Estimates for ideal, clean interfaces

Crystal  Theory  Remark  Work of separation [J/m2]
TaB (010) on ScAs (100)  surrogate r²SCAN+rVV10  -  2.9
trigonal GeO2 (01-11) on CuGaTe2 (110)  surrogate r²SCAN+rVV10  -  1
MgO2H2 (0001) on Nb2O5 (100)  surrogate r²SCAN+rVV10  -  0.5
Al (100) on NaLuS2 (10-14)  surrogate r²SCAN+rVV10  this method failed a lab check: work of separation  0.6
Nb (110) on Mo (110)  surrogate r²SCAN+rVV10  -  5.2
Na (110) coating on HfSiO4 (100)  surrogate r²SCAN+rVV10  this method failed a lab check: a work of adhesion's change between two substrates  0.7
Fm-3m Ag(110) on F-43m YNiSb(100)  surrogate r²SCAN+rVV10  this method failed a lab check: work of separation  1.7
Ir (001) coating on α-cristobalite-type SiO2 (111)  surrogate r²SCAN+rVV10  this method failed a lab check: a work of adhesion's change between two substrates  1
PtIn2 (111) on Co2FeAl (111)  surrogate r²SCAN+rVV10  -  2.6
Sb2Te (0001) on hexagonal Co (10-11)  surrogate r²SCAN+rVV10  -  1.7
R-3m PtCoO2(0001) on I4/mmm Sr2ZnN2(001)  surrogate r²SCAN+rVV10  this method failed a lab check: work of separation  2.5
ZnSnAs2 (110) on K2SnCl6 (100)  surrogate r²SCAN+rVV10  -  0.2
Pt (001) coating on Ti-ended Ti2AlC (0001)  surrogate r²SCAN+rVV10  this method has passed no lab check, and failed one on pairs that react  6.9
P21/c Co2Al9(001) on P4/nmm LaSF(001)  surrogate r²SCAN+rVV10  this method failed a lab check: work of separation  1.1
AlP (100) on SnO (001)  surrogate r²SCAN+rVV10  -  0.7
Y3TaO7 (100) on Ca2Ta2O7 (110)  surrogate r²SCAN+rVV10  -  1.3
Ta4AlC3 (0001) on CuAlSe2 (101)  surrogate r²SCAN+rVV10  this method failed a lab check: work of separation  2.2
YB12 (100) on TiIr3 (100)  surrogate r²SCAN+rVV10  -  5.9
TiO2 (101) (I41/amd) on CaSnF6 (01-12)  surrogate r²SCAN+rVV10  -  0.7
Mo2GaC (10-10) on LiF (100)  surrogate r²SCAN+rVV10  this method failed a lab check: work of separation  0.3
P63/mmc Cd(0001) on Pbca ZnSb(001)  surrogate r²SCAN+rVV10  this method failed a lab check: work of separation  0.6
Mo (110) coating on YB6 (111)  surrogate r²SCAN+rVV10  this method has passed no lab check, and failed one on pairs that react  3.6
Ni3S2 (01-12) on Nb3S4 (11-20)  surrogate r²SCAN+rVV10  -  1.3
ScPt3 (110) on monoclinic Ga2O3 (100)  surrogate r²SCAN+rVV10  this method failed a lab check: work of separation  1.4
Mo (110) on CaSO4 (001)  surrogate r²SCAN+rVV10  this method failed a lab check: work of separation  0.6
LaPt2 (100) on HoHg (100)  surrogate r²SCAN+rVV10  -  3.2
Al (001) coating on OsO2 (110)  surrogate r²SCAN+rVV10  this method has passed no lab check, and failed one on pairs that react  3.1
VRh3 (100) on BaSnF6 (10-10)  surrogate r²SCAN+rVV10  this method failed a lab check: work of separation  0.6
Ca4P2O (001) on CdTe (110)  surrogate r²SCAN+rVV10  -  0.7
LaRh2 (100) on Nb (110)  surrogate r²SCAN+rVV10  -  3.9
Pnnm OsP2(010) on Fd-3m ZnGa2O4(111)  surrogate r²SCAN+rVV10  -  1.9
SrMg2N2 (0001) on B6O (0001)  surrogate r²SCAN+rVV10  -  1.1